Approximate values from a learned model for materials that may not exist (not calculations):

Within ML-r2SCAN+rVV10 with HSE06 band edges, Rh (111) deposited on Zn2SiO4 (21-31), coincidence cell 3 (remark: this method failed a lab check) is found to have an n-SBH of 1.93 eV.

Within ML-r2SCAN+rVV10, NaInTiO4 (space group R-3m) is found to have a ΔHf of -2.50 eV atom⁻¹.

ZnRb2SBr2 (space group Pnma, orthorhombic) was studied in ML-HSE06, where its estimated band-gap energy equals 4.09 eV.

Within ML-r2SCAN with HSE06 band edges, a Hf vacancy (V_Hf) in HfPbO3 (space group Pnma, orthorhombic) (in the growth that favours it most) (remark: further charges may be stable) is found to have a defect formation energy E^f for a mid-gap Fermi level of 0.47 eV.